According to ML-r2SCAN+rVV10, a-Ti37As35Se28 (at.%) (remark: a learned potential made the glass) has a Young's modulus (Y) of 59 GPa. According to ML-r2SCAN+rVV10, a-(HfO2)0.59(PbO)0.41 (remark: a learned potential made the glass) has a Young's modulus (Y) of 71 GPa. According to ML-DFT-r2SCAN, Fe41W14Mn7B38 metallic glass (at.%) (remark: a learned potential made the glass; the modulus is about 15% above a fully relaxed glass's) has a Young's modulus (Y) of 226 GPa. According to ML-r2SCAN+rVV10, amorphous B58Si42 oxide (remark: a learned potential made the glass) has a Young's modulus (Y) of 35.3 GPa. According to ML-r2SCAN+rVV10, a-(Nb2O5)0.66(La2O3)0.34 (remark: a learned potential made the glass) has a Young's modulus (Y) of 73 GPa. According to ML-r2SCAN+rVV10, amorphous Ta57Si29Zr14 oxide (remark: a learned potential made the glass) has a Young's modulus (Y) of 83 GPa. At the ML-r2SCAN+rVV10 level, amorphous Sn16Ge16As16Si52 (remark: a learned potential made the glass) shows a Young's modulus (Y) of 77 GPa. According to ML-r2SCAN+rVV10, a-(Ta2O5)0.516(ZrO2)0.387(La2O3)0.097 (remark: a learned potential made the glass) has a Young's modulus (Y) of 99 GPa.